Neural-network predictions.

crystal; symmetry; theory; worst-axis ρ_0λ [×10⁻¹⁶ Ω m²]
Au3Hg2La12Sr3; R-3m, rhombohedral; ML-r2SCAN meta-GGA; 49.8
AlRu3; Cmcm, orthorhombic; ML-r2SCAN meta-GGA; 18.4
V3Mn18Y2Si11; P-1, triclinic; ML-r2SCAN meta-GGA; 59
Zr18Mo2Ir6Pd3Rh3; P-62m; ML-r2SCAN meta-GGA; 33.6